Surrogate-model predictions

formula	symmetry	case	method	remark	result
sinoite (Si2N2O)	-	nearest-neighbor pair of substitutional Te on the N sublattice and F substituting for N	ML-HSE06	-	binding energy associated with F_N(+2) + Te_N(+1) → F_N–Te_N(+3) -0.77 eV
tetragonal SrTiO3	-	Sn_Ti-O_i complex	estimated HSE06	-	association energy for Sn_Ti(0) + O_i(+2) → Sn_Ti–O_i(+2) -0.1 eV
monoclinic HfO2	-	nearest-neighbor pair of an extra, interstitial Na atom and a Sc_Hf substitution	estimated HSE06	shallow levels aren't counted	+1/0 level, VBM-referenced 0.32 eV
HfSiO4	I41/amd	complex of magnesium on the hafnium site and a Si_i interstitial	ML-estimated HSE06	-	fixed-charge binding energy for Mg_Hf(-2) + Si_i(-2) → Mg_Hf–Si_i(-4) -1.05 eV